Estimates for ideal, clean interfaces

| Compound | Functional | Interfacial work of separation [J m⁻²] |
|---|---|---|
| Pmc2₁ AlGaN₂(100) [wurtzite (11-20)]/I4/mmm Ba₂ZrO₄(110) junction | ML-estimated r²SCAN+rVV10 | 2.01 |
| Fm-3m erbium arsenide (100)/I-4 trinickel phosphide (110) junction | ML-estimated r²SCAN+rVV10 | 1.98 |